| Compound | Functional | Remark | low-frequency dielectric constant |
|---|---|---|---|
| glassy Te₀.₄₅Se₀.₃₄Ge₀.₂₁ | ML-r²SCAN | a learned potential made the glass | 16.3 |
| amorphous La75Ba25 oxynitride with 33% N | ML-r²SCAN | a learned potential made the glass | 24.9 |